Machine-learning estimates, not calculations

Q: What does estimated r²SCAN+rVV10 give for rhombohedral trifluoride-type AlF3(10−10) with an Au(111) overlayer (remark: this method failed a lab check: a work of adhesion's change between two substrates)?
A: The work of separation is 0.22 J/m².

Task: estimate the estimated r²SCAN+rVV10 result for Sb2Te(0001) [P-3m1] on top of V2GaC(10-10) [P63/mmc].
Answer: work of separation 0.78 J/m²

Q: What does estimated r²SCAN+rVV10 give for HfMo2(111) [Fd-3m] on top of TaB2(10-12) [P6/mmm]?
A: The work of separation is 4.71 J/m².

Task: estimate the estimated r²SCAN+rVV10 result for Pnma BaH2(001) on Pnma BaCu2S2(101).
Answer: work of separation 1.04 J/m²

Q: What does estimated r²SCAN+rVV10 give for P6/mmm LaCu2(0001) on I-42d CdSnAs2(110) (remark: this method failed a lab check: work of separation)?
A: The work of separation is 1.73 J/m².

Q: What does estimated r²SCAN+rVV10 give for Ta-terminated CuAl2-type Ta2B(001) with an Al(111) overlayer (remark: this method has passed no lab check, and failed one on pairs that react)?
A: The work of separation is 3.6 J/m².

Task: estimate the estimated r²SCAN+rVV10 result for Ni3P(100) [I-4] on top of V(110) [Im-3m].
Answer: work of separation 5.09 J/m²

Task: estimate the estimated r²SCAN+rVV10 result for P-3m1 Ta2C(01-11) on Pm-3m Cu3Au(110).
Answer: work of separation 3.16 J/m²

Q: What does estimated r²SCAN+rVV10 give for Fdd2 Y3Ge5(010) on P21/c Pd7Se2(001)?
A: The work of separation is 2.81 J/m².

Q: What does estimated r²SCAN+rVV10 give for Pm-3m TbHg(111) on Cmcm ScSi(010)?
A: The work of separation is 2.01 J/m².

Q: What does estimated r²SCAN+rVV10 give for ZrSi(111) [Cmcm] on top of YCu5(10-10) [P6/mmm]?
A: The work of separation is 2.73 J/m².

Q: What does estimated r²SCAN+rVV10 give for TbTe(100) [Fm-3m] on top of FeRh(110) [Pm-3m]?
A: The work of separation is 2.03 J/m².

Q: What does estimated r²SCAN+rVV10 give for I-4 Zr3Te(101) on R3m MoS2(0001) (remark: this method failed a lab check: work of separation)?
A: The work of separation is 1.13 J/m².

Task: estimate the estimated r²SCAN+rVV10 result for Mg3Sb2(01-11) [P-3m1] on top of BaGeO3(001) [P212121].
Answer: work of separation 0.42 J/m²

Task: estimate the estimated r²SCAN+rVV10 result for NiGe(011) [Pnma] on top of SrPd2(111) [Fd-3m].
Answer: work of separation 2.32 J/m²

Task: estimate the estimated r²SCAN+rVV10 result for BN(0001) [P63/mmc] on top of ThNiSn(110) [F-43m].
Answer: work of separation 0.4 J/m²

Task: estimate the estimated r²SCAN+rVV10 result for Ru2Si(001) [Pnma] on top of LaGaO3(001) [Pnma] (remark: this method failed a lab check: work of separation).
Answer: work of separation 2.2 J/m²

Task: estimate the estimated r²SCAN+rVV10 result for LaRh(111) [Cmcm] on top of SnSe(100) [Pnma] (remark: this method failed a lab check: work of separation).
Answer: work of separation 1.37 J/m²

Task: estimate the estimated r²SCAN+rVV10 result for Pmn21 Te2SO7(010) on P4/nmm LaOBr(001).
Answer: work of separation 0.19 J/m²

Task: estimate the estimated r²SCAN+rVV10 result for P63/mmc C(0001) on Fm-3m InTe(111).
Answer: work of separation 0.3 J/m²

Q: What does estimated r²SCAN+rVV10 give for Mo3Ga(111) [Pm-3n] on top of HfTe2(0001) [P-3m1]?
A: The work of separation is 1.76 J/m².

Q: What does estimated r²SCAN+rVV10 give for Fm-3m LuS(100) on P4mm BaTiO3(100) (remark: this method failed a lab check: work of separation)?
A: The work of separation is 1.81 J/m².

Q: What does estimated r²SCAN+rVV10 give for Ti(10-10) [P63/mmc] on top of MoN(10-10) [P63mc]?
A: The work of separation is 4.95 J/m².

Q: What does estimated r²SCAN+rVV10 give for PaN(100) [Fm-3m] on top of ZnGa2Se4(100) [I-4] (remark: this method failed a lab check: work of separation)?
A: The work of separation is 1.13 J/m².

Q: What does estimated r²SCAN+rVV10 give for Rh(111) on Al-ended Ti2AlC(0001) (211 MAX structure) (remark: this method has passed no lab check, and failed one on pairs that react)?
A: The work of separation is 5.03 J/m².

Task: estimate the estimated r²SCAN+rVV10 result for SrNbO3(101) [Pnma] on top of ZrSi2(010) [Cmcm].
Answer: work of separation 2.56 J/m²

Q: What does estimated r²SCAN+rVV10 give for MoC(11-20) [P-6m2] on top of RbHoS2(10-14) [R-3m] (remark: this method failed a lab check: work of separation)?
A: The work of separation is 1.19 J/m².

Task: estimate the estimated r²SCAN+rVV10 result for Pm-3m YMg(100) on I4/mmm TiH2(101).
Answer: work of separation 2 J/m²

Task: estimate the estimated r²SCAN+rVV10 result for Nb5Si3(100) [I4/mcm] on top of MoO2(001) [P42/mnm].
Answer: work of separation 3.06 J/m²

Q: What does estimated r²SCAN+rVV10 give for YZn(100) [Pm-3m] on top of PtGe2(010) [Pnnm]?
A: The work of separation is 2.91 J/m².

Q: What does estimated r²SCAN+rVV10 give for Im-3m Mo(110) on P-31m CdAs2O6(10-11) (remark: this method failed a lab check: work of separation)?
A: The work of separation is 2.94 J/m².

Task: estimate the estimated r²SCAN+rVV10 result for SrBi2Ta2O9(100) [Cmc21] on top of BaTiO3(100) [P4mm].
Answer: work of separation 1.66 J/m²